Machine-learning estimates, not calculations

Au(001) on RuO2(100) (rutile structure) by ML-predicted r2SCAN+rVV10 (remark: this method has passed no lab check, and failed one on pairs that react) -> separation work 1.01 J m⁻²
Ir(100) [Fm-3m] covered by Nb₂C(100) [Pnma] by ML-predicted r2SCAN+rVV10 -> ideal work of separation (W_sep) 4.83 J m⁻²
Au(001) on ZnAl2O4(001) (spinel structure) by ML-predicted r2SCAN+rVV10 (remark: this method failed a lab check: a work of adhesion's change between two substrates) -> separation work 0.78 J m⁻²
SrAl₄O₇(001) [C2/c] covered by C(100) [Fd-3m] by ML-predicted r2SCAN+rVV10 -> ideal work of separation (W_sep) 2.46 J m⁻²